According to ML-r2SCAN with HSE06 band edges, the point defect O(N) in tetragonal RbTaN2 in I-42d (in the growth that favours it most) (remark: further charges may be stable) has a formation energy with Fermi level in mid gap of -0.12 eV. According to ML-r2SCAN with HSE06 band edges, the point defect V(Al) in La3Al5O12 garnet (in the growth that favours it most) (remark: further charges may be stable) has a formation energy with Fermi level in mid gap of 2.69 eV. According to ML-r2SCAN+rVV10 with HSE06 band edges, the point defect Nd(Sr) in orthorhombic Sr2CaP2 in Ibam (in the growth that favours it most) (remark: further charges may be stable) has a formation energy with Fermi level in mid gap of 0.45 eV. At the ML-r2SCAN+rVV10 with HSE06 band edges level, the point defect V(Te) in orthorhombic Te4As7PS8 in Pnma (in the growth that favours it most) (remark: further charges may be stable) shows a formation energy with Fermi level in mid gap of 0.75 eV. At the ML-r2SCAN with HSE06 band edges level, the point defect O(i) in orthorhombic CsAcSiO4 in P2_12_12_1 (in the growth that favours it most) (remark: further charges may be stable) shows a formation energy with Fermi level in mid gap of 1.84 eV. According to an ML model of the study of a defect (r2SCAN+rVV10, against HSE06's band edges), Sn on N's site in HfNBr in Pmmn (remark: further charges may be stable) has a defect's formation energy in mid-gap, under the growth that favours it of 3.30 eV. According to ML-r2SCAN with HSE06 band edges, the point defect Sc(Ge) in tetragonal Be2GeSiP4 in I-4 (in the growth that favours it most) (remark: further charges may be stable) has a formation energy with Fermi level in mid gap of 2.09 eV. According to ML-r2SCAN with HSE06 band edges, Zr on La's site in LaCuTeS in P21/c (in the growth that favours it most) (remark: further charges may be stable) has a formation energy with Fermi level in mid gap of 1.22 eV. According to ML-r2SCAN with HSE06 band edges, the point defect K(Ba) in orthorhombic Ba4MgSi2N6 in Fddd (in the growth that favours it most) (remark: further charges may be stable) has a formation energy with Fermi level in mid gap of 0.90 eV. According to ML-r2SCAN+rVV10 with HSE06 band edges, the point defect As(Se) in monoclinic RbBSe3 in P2_1/c (in the growth that favours it most) (remark: further charges may be stable) has a formation energy with Fermi level in mid gap of 0.69 eV. According to an ML model of the study of a defect (r2SCAN, against HSE06's band edges), Zr on W's site in Sr24W8PN31 in Cm (remark: further charges may be stable) has a defect's formation energy in mid-gap, under the growth that favours it of 2.21 eV. At the ML model of the study of a defect (r2SCAN, against HSE06's band edges) level, the point defect Li(i) in trigonal MgZnTeSe in P3m1 (remark: further charges may be stable) shows a defect's formation energy in mid-gap, under the growth that favours it of 0.29 eV. At the ML-r2SCAN+rVV10 with HSE06 band edges level, K on Ba's site in BaSe in Fm-3m (in the growth that favours it most) (remark: further charges may be stable) shows a formation energy with Fermi level in mid gap of -0.12 eV. At the ML-r2SCAN with HSE06 band edges level, the point defect P(S) in monoclinic Ga2S3 (gallium(III) sulfide) in Cc (in the growth that favours it most) (remark: further charges may be stable) shows a formation energy with Fermi level in mid gap of 0.73 eV. At the ML-r2SCAN with HSE06 band edges level, the point defect Zn(Na) in monoclinic NaZnPO4 (sodium zinc phosphate) in P2_1/c (in the growth that favours it most) (remark: further charges may be stable) shows a formation energy with Fermi level in mid gap of -0.09 eV. At the ML-r2SCAN with HSE06 band edges level, the point defect As(Se) in orthorhombic Sc2Se3 (scandium(III) selenide) in Fddd (in the growth that favours it most) (remark: further charges may be stable) shows a formation energy with Fermi level in mid gap of 1.07 eV. According to ML-r2SCAN with HSE06 band edges, Sb on Nb's site in NbO(SbO4) in P4/n (in the growth that favours it most) (remark: further charges may be stable) has a formation energy with Fermi level in mid gap of -0.05 eV. At the ML-r2SCAN with HSE06 band edges level, the point defect Al(Zn) in monoclinic ZnV2O6 (zinc metavanadate) in C2/m (in the growth that favours it most) (remark: further charges may be stable) shows a formation energy with Fermi level in mid gap of -0.18 eV. At the ML-r2SCAN+rVV10 with HSE06 band edges level, As on Sb's site in Ga4Sb3As in P-43m (in the growth that favours it most) (remark: further charges may be stable) shows a formation energy with Fermi level in mid gap of -0.02 eV. According to ML-r2SCAN with HSE06 band edges, the point defect Al(Ge) in triclinic Ge7Si25 in P1 (in the growth that favours it most) (remark: further charges may be stable) has a formation energy with Fermi level in mid gap of 0.47 eV. According to ML-r2SCAN+rVV10 with HSE06 band edges, the point defect Mg(i) in tetragonal Sr3InSe4Br in I4/mcm (in the growth that favours it most) (remark: further charges may be stable) has a formation energy with Fermi level in mid gap of 1.79 eV. According to an ML model of the study of a defect (r2SCAN, against HSE06's band edges), the point defect Ni(Cu) in tetragonal BiCuOS (bismuth copper oxysulfide) in P4/nmm (remark: further charges may be stable) has a defect's formation energy in mid-gap, under the growth that favours it of 0.53 eV. According to an ML model of the study of a defect (r2SCAN+rVV10, against HSE06's band edges, with one trapped carrier's self-interaction removed), vanadium incorporated on the zinc sublattice in tetragonal Zn4CrON4 in I-4 (remark: further charges may be stable) has a defect's formation energy in mid-gap, under the growth that favours it of 0.52 eV. According to ML-r2SCAN with HSE06 band edges, interstitial Cu in KCl in Fm-3m (in the growth that favours it most) (remark: further charges may be stable) has a formation energy with Fermi level in mid gap of 2.08 eV. At the ML-r2SCAN+rVV10 with HSE06 band edges level, the point defect V(S) in trigonal CdMnS2 in P3m1 (in the growth that favours it most) (remark: further charges may be stable) shows a formation energy with Fermi level in mid gap of 1.56 eV. According to ML-r2SCAN with HSE06 band edges, the point defect Mg(Hg) in tetragonal Mg2Hg3Se5 in I-4m2 (in the growth that favours it most) (remark: further charges may be stable) has a formation energy with Fermi level in mid gap of -0.07 eV. According to ML-r2SCAN with HSE06 band edges, the point defect B(Ca) in triclinic CaB2TeO6 in P-1 (in the growth that favours it most) (remark: further charges may be stable) has a formation energy with Fermi level in mid gap of 2.48 eV. At the ML-r2SCAN+rVV10 with HSE06 band edges level, the point defect Li(Mg) in orthorhombic MgMoTeO6 (magnesium telluromolybdate) in P2_12_12 (in the growth that favours it most) (remark: further charges may be stable) shows a formation energy with Fermi level in mid gap of 0.51 eV. At the ML-r2SCAN+rVV10 with HSE06 band edges level, interstitial In in Mg3In2S6 in R3 (in the growth that favours it most) (remark: further charges may be stable) shows a formation energy with Fermi level in mid gap of 0.72 eV. At the ML-r2SCAN with HSE06 band edges level, the point defect Al(Zn) in tetragonal CuZn2GaSe4 in I-42m (in the growth that favours it most) (remark: further charges may be stable) shows a formation energy with Fermi level in mid gap of 0.22 eV. At the ML-r2SCAN+rVV10 with HSE06 band edges level, interstitial Se in Sc2GeSe4 in Fd-3m (in the growth that favours it most) (remark: further charges may be stable) shows a formation energy with Fermi level in mid gap of 0.94 eV. At the ML-r2SCAN with HSE06 band edges level, the point defect Zn(S) in orthorhombic Cd2ZnS3 in Imm2 (in the growth that favours it most) (remark: further charges may be stable) shows a formation energy with Fermi level in mid gap of 1.87 eV.